Surrogate-model predictions

1. α-quartz GeO2 [P3121], single O atom replacing Ge next to a single Te atom replacing O: estimated HSE06 (remark: shallow levels aren't counted) transition level above valence band (+3/+2) 0.73 eV
2. 4H-SiC, complex of substitutional Ge on the Si sublattice and substitutional Se on the C sublattice: surrogate HSE06 pair binding energy (Ge_Si(0) + Se_C(0) → Ge_Si–Se_C(0)) -0.03 eV
3. wurtzite AlN [P63mc], Na_Al-O_i pair: ML-predicted HSE06 (remark: shallow levels aren't counted) thermodynamic charge transition level (0/-1) from the valence band 1.4 eV
4. ZB GaAs, 1NN complex of Si occupying one As site with the Sb-on-Ga substitution: ML-HSE06 complex binding energy for total charge +1 0.92 eV